Surrogate-model predictions

formula & theory & remark & work of separation [J/m2] \\
\hline
Ti$_{3}$InN(111)/SrMnO$_{3}$(111) stack & surrogate r²SCAN+rVV10 & this method failed a lab check: work of separation & 3.74 \\
TiC(100)/Nb(110) stack & surrogate r²SCAN+rVV10 & - & 3.88 \\
ZrRu(111)/AlAs(110) stack & surrogate r²SCAN+rVV10 & this method failed a lab check: work of separation & 2.72 \\
Na$_{2}$O(110)/CaF$_{2}$(110) stack & surrogate r²SCAN+rVV10 & - & 1.55 \\
YGe$_{3}$(001)/AgScSe$_{2}$(0001) stack & surrogate r²SCAN+rVV10 & this method failed a lab check: work of separation & 1.41 \\
TmAu(110)/hexagonal CdSe(11$\bar{2}$0) stack & surrogate r²SCAN+rVV10 & this method failed a lab check: work of separation & 1.43 \\
VN(100)/MoC(11$\bar{2}$0) stack & surrogate r²SCAN+rVV10 & - & 3.39 \\
β-W(100)/Zn(0001) stack & surrogate r²SCAN+rVV10 & - & 3.47 \\
Ta$_{5}$B$_{6}$(010)/NaBr(100) stack & surrogate r²SCAN+rVV10 & this method failed a lab check: work of separation & 0.37 \\
Pnma Cr3C(001) on Pmn21 WTe2(001) & surrogate r²SCAN+rVV10 & - & 1.84 \\
PtAl(111)/Ca$_{3}$GeO(011) stack & surrogate r²SCAN+rVV10 & this method failed a lab check: work of separation & 2.86 \\
LuMg(110)/Ti$_{6}$O(0001) stack & surrogate r²SCAN+rVV10 & - & 3.21 \\
NiSb$_{2}$(010)/Nb$_{21}$S$_{8}$(110) stack & surrogate r²SCAN+rVV10 & - & 2.94 \\
PaN(111)/TmAu(110) stack & surrogate r²SCAN+rVV10 & - & 2.71 \\
ZrSiSe(001)/PdHg(101) stack & surrogate r²SCAN+rVV10 & - & 0.7 \\
TiN(001)–ZnAl$_{2}$O$_{4}$(001) (spinel structure) interface & surrogate r²SCAN+rVV10 & this method failed a lab check: a work of adhesion's change between two substrates & 2.35 \\